Estimates from a network trained on simulations for real and hypothetical materials:

According to ML-r2SCAN+rVV10 with HSE06 band edges, a Ni₂Si(101) contact on Li₃N(112̄0) (remark: this method failed a lab check) has a barrier height ΦBn of 0.57 eV.

According to ML-r2SCAN, Sn2Rh in I4/mmm (remark: without LO-TO splitting) has a maximum zone-center phonon frequency (no LO-TO splitting) of 182 1/cm.

According to ML-r2SCAN, YAg₂ in I4₁/amd, #141 has a formation energy of -0.28 eV/atom.

At the ML-r2SCAN+D3 level, amorphous Si29Sb11Se60 (remark: a learned potential made the glass) shows a formation energy per atom of -0.31 eV/atom.

At the ML-r2SCAN level, Y5Al4 in C2/m (remark: without LO-TO splitting) shows a maximum zone-center phonon frequency (no LO-TO splitting) of 318 1/cm.

At the ML-r2SCAN level, a (213̄0)-oriented Nb₁₂Bi₂SbN surface in P3̄, #147 shows a surface energy per unit area of 1.89 J m-2.

According to ML-r2SCAN+rVV10, glassy Si₀.₇₂La₀.₂₄K₀.₀₄O₁.₃₄₆N₀.₃₁₆ (remark: a learned potential made the glass) has a mass density ρm of 3.66 g/cm^3.

At the ML-r2SCAN+rVV10 with HSE06 band edges level, monolayer PbI₂/V(110) (remark: this method failed a lab check) shows a barrier height ΦBn of 1.10 eV.

According to ML-r2SCAN, MnIn24Si23O72 in P312 has a low-frequency dielectric constant of 9.1.

According to ML-r2SCAN+rVV10, Ag(111) on top of YCu₅(0001) (remark: this method failed a lab check) has an interface separation energy of 2.67 J m-2.

At the ML-r2SCAN with hybrid band edges level, the a-Al₂Hf₂O₇–InAs interface (remark: a learned potential made the glass; this method failed a lab check) shows a conduction band offset (insulator relative to the semiconductor) of 3.62 eV.

At the ML-r2SCAN level, GeNb₂O₆ in R3, #146 shows a formation energy of -2.48 eV/atom.

At the ML-r2SCAN with HSE06 band edges level, Al on Si's site in Zn2GeSiN4 in I-4 (remark: further charges may be stable) shows an E(0/-1) - E_VBM of 0.62 eV.

At the ML-r2SCAN level, the (111) surface of Sc2Ag3V in Cm shows a surface energy per unit area of 1.29 J m-2.

According to ML-r2SCAN, Mo₃Rh₅ in Cmmm, #65 has a plasma energy ħω_p of 5.30 eV.

According to ML-HSE06, Mg on Cu's site in Cu2CdGeTeSe3 in Cm (remark: further charges may be stable) has an E(+1/0) - E_VBM of 0.77 eV.

According to ML-r2SCAN, Ca₂Zr₂MnB₂₀Ru in Pbam, #55 has a formation energy of -0.51 eV/atom.

According to ML-r2SCAN+rVV10 with HSE06 band edges, Fm-3m Au(100) on I4/mmm La2O2Te(101), fit 2 (remark: this method failed a lab check) has a barrier height ΦBn of 2.29 eV.

At the ML-r2SCAN+rVV10 level, CuH₉C₅N₂O₅ in P1̄, #2 shows an effective hole mass of 11.1 m0.

According to ML-r2SCAN+rVV10, glassy Ge₅₆Te₂₁Se₂₃ (remark: a learned potential made the glass) has a mass density ρm of 5.17 g/cm^3.

At the ML-HSE06+SOC level, the Zn₀.₈₁₂₅Mg₀.₁₈₇₅Se₀.₀₆₂₅Te₀.₉₃₇₅–Cd₀.₂₅Mg₀.₇₅S₀.₁₈₇₅Te₀.₈₁₂₅ heterointerface, coherently strained to (001)-oriented Zn₀.₆₂₅Cd₀.₃₇₅Te (remark: this method failed a lab check) shows a barrier height for holes going from the first layer to the second layer of 0.47 eV.

At the ML-r2SCAN level, La3BiNTe in P21/m shows an αV/3 at room temperature of 11.2 ppm/K.

According to ML-r2SCAN, largely disordered Re₃Ca/a-Al₂O₃ (remark: a learned potential made the glass) has an unrelaxed Wad of 3.71 J m-2.

According to ML-r2SCAN, amorphous Si62Na38 oxynitride with 9% N (remark: a learned potential made the glass) has a DC dielectric constant of 5.90.